Machine-learning estimates, not calculations

When the (As_Ge–Te_Ge) defect complex in diamond-cubic Ge is calculated with ML-predicted HSE06 hybrid DFT, the binding energy of the complex for neutral pair from neutral constituents (energy cost of separating the pair) is 0.29 eV.
We ran ML-HSE06 hybrid DFT on Mo on Al's site next to Te on O's site in θ-Al2O3 in C2/m and found that its binding energy of the complex for (Mo_Al-Te_O)⁰ formed from Mo_Al⁰ + Te_O⁰ (energy cost of separating the pair) is 0.72 eV.
We ran ML-estimated HSE06 hybrid DFT on the (B_Hf–Ca_Hf) defect complex in monoclinic HfO2 (remark: shallow levels aren't counted) and found that its (3-/-) defect level above the top of the valence band is 1.92 eV.
When Be on Zr's site next to interstitial N in monoclinic ZrO2 in P21/c is calculated with ML-HSE06 hybrid DFT, the binding energy of the complex for (Be_Zr-N_i)⁴⁻ formed from Be_Zr²⁻ + N_i²⁻ (energy cost of separating the pair) is -0.34 eV.
When O interstitial migration in diamond-cubic C in Fd-3m (charge state 0) is calculated with ML-predicted HSE06 hybrid DFT, the migration barrier is 3.48 eV.
We ran ML-HSE06 hybrid DFT on Na on Cu's site next to Zr on Cu's site in Cu2O in Pn-3m (remark: shallow levels aren't counted) and found that its (0/+) defect level above the top of the valence band is 1.75 eV.
When vanadium migration by the vacancy mechanism in Nb in Im-3m (bcc, on Nb's site, paired with a vacancy of Nb) is calculated with ML-r2SCAN meta-GGA, the migration barrier is 1.09 eV.
When the (Ba_In–W_Zn) defect complex in InGaZnO4 in P2/m (ordered alloy phase) is calculated with ML-HSE06 hybrid DFT, the binding energy of the complex for (Ba_In-W_Zn)²⁺ formed from Ba_In⁻ + W_Zn³⁺ (energy cost of separating the pair) is 0.86 eV.